Surrogate-model predictions

| compound | symmetry | case | theory | remark | result |
|---|---|---|---|---|---|
| baddeleyite-type HfO2 | - | nearest-neighbor Lu_Hf–Be_i pair | estimated HSE06 | - | binding energy ((Lu_Hf-Be_i)⁻ from Lu_Hf⁻ + Be_i⁰, isolated defects minus complex) 0.15 eV |
| 4H-SiC | P63mc | S on Si's site next to vanadium (V, which isn't a vacancy) on Si's site | surrogate HSE06 | shallow levels aren't counted | trap level E_t − E_v (+/0) 2.21 eV |